Neither calculated nor measured, every value below is a machine-learned model's estimate of what the named method would find. Some random noise has been added.

Question: For Sr replacing In next to Bi replacing In in ZB indium(III) phosphide, what is the binding energy Eb for neutral pair from neutral constituents (energy released on pairing) in surrogate HSE06 hybrid DFT? Answer: 1.35 eV.
For the E_bind (neutral pair from neutral constituents, energy released on pairing) of the Ni-W pair (Ni_i–W_i) in zircon-type HfSiO4, surrogate HSE06 hybrid DFT yields 1.4 eV.
Based on surrogate HSE06 hybrid DFT, the total binding energy (neutral cluster relative to all its separate neutral parts, positive if bound) for the Be3PV complex in Ge is estimated at 3.33 eV.
The interface segregation energy (lowest-energy interface site minus semiconductor bulk site) that surrogate r2SCAN meta-GGA assigns to Se on a host lattice site at the Si(111) face beneath a layer of YGa (remark: an idealized interface) is -4.6 eV.
